Task: estimate the ML-DFT (r2SCAN) result for Ba₆Zn₂ZrN [P2₁/c].
Answer: predicted band gap 0.0 eV

Task: estimate the ML-DFT (r2SCAN) result for Y₄Fe₃Ag [Pmm2].
Answer: predicted band gap 0.0 eV

Task: estimate the ML-r2SCAN+U result for Zn₂GeTeAs₂O₁₀ [Cc].
Answer: predicted band gap 3.4 eV

Q: What does ML-r2SCAN+rVV10 give for Ag2SrO2 [I4/m]?
A: The predicted band gap is 1.7 eV.